Machine-learning estimates for real and hypothetical materials.

ML-r2SCAN predicts that Sr2CeNb2N6 (I4/mmm, tetragonal) has an in-plane (ab) electron effective mass of 1.81 m_e.
ML-r2SCAN predicts that RbSc(SO4)2 (P-3m1, trigonal) has an in-plane (ab) electron effective mass of 1.00 m_e.